We used a machine-learned model to estimate what the named method would give for every value below; these are not calculations or measurements. Some random noise has been added.

If you need the relaxed separation work for the interface between W(110) and Ti-ended Ti₅Si₃(0001) containing 6.3e14 atoms/cm² of C (remark: not checked against measurements), ML-estimated DFT-r2SCAN gives 3.9 J/m².
Note on Ti(0001)/LaScO₃(010) with S impurities at 8.2e14 cm⁻² between film and substrate (remark: this method failed a lab check: a work of adhesion's change between two substrates): relaxed work of adhesion with ML-estimated r²SCAN+rVV10 is about 1.6 J/m².
Our ML-estimated DFT-r2SCAN estimate of the relaxed separation work for baddeleyite-structured ZrO₂(1̄11) coated with TiN(001), with S at an areal density of 11.3 nm^-2 at the boundary (remark: not checked against measurements) is about 0.08 J/m².
Checked the ML-estimated r²SCAN+rVV10 separation energy per unit area (after relaxation, impurity kept on the side that minimizes the energy) for a film of Ru(0001) on LaAlO₃(101̄4) with Al at 0.50 monolayer coverage at the interface (remark: this method failed a lab check: a work of adhesion's change between two substrates) and got 2.0 J/m².
Note on the complex formed by a substitutional Re impurity at the Sr site and Ta in an interstitial position (Re_Sr–Ta_i) in tetragonal SrTiO3 (I4/mcm): pair binding energy for neutral pair from neutral constituents (positive = bound) with ML-estimated DFT-HSE06 is 5.93 eV.
ML-estimated DFT-HSE06 binding energy (positive if they attract) (between neutral defects) for substitutional Fe neighboring a single vacancy (Fe(Si)–V(Si)) in silicon-I: about 2.05 eV.
Applied to an extra Fe atom between lattice sites located at the Si(111)/Hf₅Si₃ (Mn5Si3 type) boundary (remark: an idealized interface), ML-estimated DFT-r2SCAN gives the solute segregation energy (energy with the dopant at its preferred interface site less that with it in the semiconductor) as -2.9 eV.
ML-estimated DFT-HSE06 | Sc on In's site next to interstitial Hf in bixbyite In2O3 (Ia-3) | binding energy E_b for neutral defects (positive if bound) | -0.01 eV
For an interface between alpha-FeSi₂ and Ge(001) containing an interstitial Nb atom (remark: an idealized interface), ML-estimated DFT-r2SCAN gives the segregation energy (negative when the best interface site is more stable than a site inside the semiconductor) as about -3.8 eV.
This section concerns the complex formed by substitutional antimony on the oxygen site and substitutional ruthenium on the cerium site in ceria (CeO2), whose Eb for neutral defects (positive if bound) in ML-estimated DFT-HSE06 is 4.9 eV.
For Ru(0001) on BaO-ended BaZrO₃(001) with Cl at an areal density of 7.6 nm^-2 between them (remark: this method failed a lab check: a work of adhesion's change between two substrates), the relaxed work of separation (impurity left on the energetically preferred surface) expected from ML-estimated r²SCAN+rVV10 is 0.84 J/m².
In this work, the interfacial work of separation for Ta(110) in contact with SrF₂(111) across an interface containing 2/3 ML of Cl (remark: this method failed a lab check: a work of adhesion's change between two substrates) at the ML-estimated r²SCAN+rVV10 level is about 0.26 J/m².
Method: ML-estimated DFT-r2SCAN; property: interfacial segregation energy (energy at the preferred interface site, taking the semiconductor interior as zero); structure: the amorphous In₀.₈Nb₀.₂O₁.₇/Si(001) heterointerface hosting one Zn atom in place of a host Si atom (remark: an idealized interface; a learned potential made the glass); value: -1.1 eV.
The entry for the Te_Si substitutional defect placed at the Pt₂Sn₃-on-Si(001) interface (remark: an idealized interface) records the ML-estimated DFT-r2SCAN dopant segregation energy as -1.9 eV.
Evaluating the E_b (> 0 is attractive) for neutral pair from neutral constituents for Al on Si's site next to Zn on Si's site in diamond cubic Si (Fd-3m) with ML-estimated DFT-HSE06 gives about 0.5 eV.
With exchange and correlation described by ML-estimated DFT-HSE06, the binding energy (neutral defects, energy cost of separating the pair) for a P_S-Pt_i pair in cubic zinc sulfide is 3.02 eV.
